Crystal; Space group; Method; Remark; Highest optical phonon frequency at Γ [cm⁻¹]
Al4ZnSnO8; No. 4; ML-r2SCAN0; without LO-TO splitting; 947
C7H4S3; No. 15; ML-r2SCAN meta-GGA; without LO-TO splitting; 2939
cubic Mg3P2; -; ML-r2SCAN+rVV10; without LO-TO splitting; 386
CrAmTeO6; No. 163; ML-r2SCAN+U; without LO-TO splitting; 703
Ta3MoS6; No. 193; ML-r2SCAN+rVV10; without LO-TO splitting; 423
Na3Tl3Fe2F12; Ia-3d; ML-r2SCAN+U; without LO-TO splitting; 503
BiTaO4; No. 10; ML-r2SCANh; without LO-TO splitting; 820
WSeS; No. 186; ML-r2SCAN+rVV10; without LO-TO splitting; 423
Zn8Cr2Co2As2Pd; No. 119; ML-r2SCAN meta-GGA; without LO-TO splitting; 275
Pb2TiO5; Ima2; ML-r2SCAN+rVV10; without LO-TO splitting; 737
SrY2F8; No. 12; ML-r2SCAN0; without LO-TO splitting; 482
KNa2YGe6O15; No. 74; ML-r2SCAN meta-GGA; without LO-TO splitting; 920
ordered SrSe0.5S0.5; No. 115; ML-r2SCAN meta-GGA; without LO-TO splitting; 200
Fe(O2)2F2; No. 29; ML-r2SCAN+rVV10; without LO-TO splitting; 1558
Y4N2Po2S; No. 24; ML-r2SCAN+rVV10; without LO-TO splitting; 569
C4H8AgNO3S2; No. 14; ML-r2SCAN meta-GGA; without LO-TO splitting; 3421
BaNb4O11; No. 182; ML-r2SCAN meta-GGA; without LO-TO splitting; 879
SrTlCuHF6; P2221; ML-r2SCAN meta-GGA; without LO-TO splitting; 2297
CoPTe; No. 31; ML-r2SCAN meta-GGA; without LO-TO splitting; 387
Ba5Sb2O2; No. 123; ML-r2SCAN meta-GGA; without LO-TO splitting; 330
ordered SmGa0.125Al0.875O3; No. 221; ML-HSE06 hybrid DFT; without LO-TO splitting; 833
RbZr3TiCuS9; P-1; ML-r2SCAN+rVV10; without LO-TO splitting; 368
LaBiO3; No. 161; ML-HSE06 hybrid DFT; without LO-TO splitting; 587
Sr2Zn7Co3O20; No. 2; ML-r2SCAN+U+rVV10; without LO-TO splitting; 865